# Predictions of a model fitted to DFT

We ran ML-r2SCAN on TiMn3In2 (space group Cmme) and found that its modulus of rigidity is 44.8 GPa. When the a-SiO₂/a-HfO₂ heterostructure with a ternary oxide interlayer of 75 cation% Sn and 25 cation% Ba is calculated with ML-r2SCAN (remark: a learned potential made the glass; this method failed a lab check; the HfO2 is largely crystalline), the gate threshold voltage shift is -0.442 V. We ran ML-r2SCAN+rVV10 with HSE06 band edges on cubic Cu₃Au(111)/hexagonal WSe₂(0001) (remark: this method failed a lab check) and found that its n-type SBH is 0.53 eV. When the (Al_La + La_Al) defect complex in La₁₅Al₆Mo₄As₅ (space group P3̄) (charge: 0) is calculated with ML-r2SCAN, the formation energy of a pair of neighbouring anti-site defects is 1.81 eV. We ran ML-r2SCAN on OsB₂ on an AlSb(110) substrate and found that its interfacial energy γ is 1.23 J m⁻². When CuZn₂TeO₆ (space group Ibca) is calculated with ML-r2SCAN+U, the conduction-band effective mass is 4.3 m0. We ran ML-r2SCAN+rVV10 with HSE06 band edges on ML WSi₂N₄ contacted by Sn(100) (remark: this method failed a lab check) and found that its n-type SBH is 1.08 eV. When a LaInP₂S₆(001) slab (space group P2₁) is calculated with ML-r2SCAN+rVV10, the surface energy is 0.22 J m⁻². When glassy Sb-S-Te (36 at.% S and 14 at.% Te, balance Sb) is calculated with ML-r2SCAN+rVV10 (remark: a learned potential made the glass), the volumetric mass density is 4.96 g/cm^3. We ran ML-HSE06 with spin–orbit coupling on the Ge₀.₁₈₇₅Si₀.₈₁₂₅/GaP₀.₄₃₇₅As₀.₅₆₂₅ heterojunction, strained to Si₀.₇₁₈₇₅Ge₀.₂₈₁₂₅ (001) (remark: this method failed a lab check) and found that its VBM of Si₀.₈₁₂₅Ge₀.₁₈₇₅ relative to GaAs₀.₅₆₂₅P₀.₄₃₇₅ is -0.04 eV. We ran ML-r2SCAN with HSE06's shift on amorphous Te62Nb31Pb7 oxide (remark: a learned potential made the glass; this method failed a lab check) and found that its estimated Tauc bandgap E_g is 3.62 eV. We ran ML-r2SCAN+rVV10 on the monoclinic HfSe₃(001)/orthorhombic RuGa₂(010) interface (remark: this method failed a lab check) and found that its work of interfacial separation is 1.00 J m⁻². When TiRu on a diamond(110) substrate is calculated with ML-r2SCAN, the interfacial energy γ is 3.73 J m⁻². We ran ML-r2SCAN on Cu₂₄Al₇Sn (space group P4/mmm) and found that its compression modulus is 149 GPa. We ran ML-r2SCAN on largely disordered HfAu on a-Al₂O₃, interfacial oxygen 7 nm⁻² (remark: a learned potential made the glass; this method failed a lab check) and found that its effective workfunction Φ_eff is 4.01 eV. We ran ML-r2SCAN+rVV10 on Pnnm CuSe2(010) on Pm-3m LaCd(110) (remark: this method failed a lab check) and found that its work of interfacial separation is 3.02 J m⁻². When amorphous Ta45Si31Zr24 oxide is calculated with ML-r2SCAN with HSE06's shift (remark: a learned potential made the glass; this method failed a lab check), the estimated Tauc bandgap E_g is 5.01 eV. We ran ML-r2SCAN on Lu2IBr5 (space group P4322) and found that its average LTC at 300 K excluding isotope scattering, from r2SCAN Boltzmann transport calculations is 0.46 W m-1 K-1. We ran ML-r2SCAN+rVV10 with HSE06 band edges on Ca on Ba's site in BaCaMgTe3 (space group R3m) (in the growth that favours it most) (remark: further charges may be stable) and found that its formation energy with the Fermi level at midgap is 0.07 eV. When Cu₂SnTe₃ (space group Cc) is calculated with ML-r2SCAN+rVV10, the compression modulus is 54 GPa. We ran ML-r2SCAN on the (112) surface of Li2Ir2ZnAl2Si (space group P-4m2) and found that its surface energy is 1.31 J m⁻². When CuSiTeO₆ (space group P4̄2₁m) is calculated with ML-r2SCAN+rVV10, the conduction-band effective mass is 6.6 m0. When glassy As-Sb-Ga (35 at.% Sb and 27 at.% Ga, balance As) is calculated with ML-r2SCAN+D3 (remark: a learned potential made the glass), the formation energy is -0.20 eV atom⁻¹. We ran ML-HSE06 on a Se-site vacancy in SrMg₂Se₃ (space group P3̄m1) (remark: further charges may be stable) and found that its trap level E_t − E_v (+/0) is 2.35 eV. We ran ML-r2SCAN on ErNbN2 (space group R-3m) and found that its resistivity ρ at 300 K is 35.9 μΩ·cm. When the (111) surface of Ge3N4 (space group I-43d) (from the bulk band edges) is calculated with ML-r2SCAN, the ionisation energy is 6.31 eV. When the L12 Ni₃Si(100)/δ-Ni₂Si(001) interface is calculated with ML-r2SCAN+rVV10 (remark: this method failed a lab check), the work of interfacial separation is 4.87 J m⁻². We ran ML-r2SCAN+rVV10 on a SnP₇(112̄) slab (space group P2₁/c) (from the bulk band edges) and found that its ionisation energy is 5.07 eV. When a dilute Sc solute in Mn (space group Fm-3m) is calculated with ML-r2SCAN, the solution energy referenced to the solute's elemental chemical potential is 0.12 eV. We ran ML-r2SCAN on C5H12BrNO (space group P21/m) and found that its compression modulus is 11.9 GPa. When orthorhombic V₂B₃(111)/tetragonal Cu₂HgGeS₄(001) is calculated with ML-r2SCAN+rVV10 with HSE06 band edges (remark: this method failed a lab check), the n-type SBH is 0.30 eV. We ran ML-r2SCAN+rVV10 with HSE06 band edges on cubic CdS(100) on top of tetragonal MgH₂(110), fit 2 and found that its VBM of CdS relative to MgH₂ is 1.08 eV.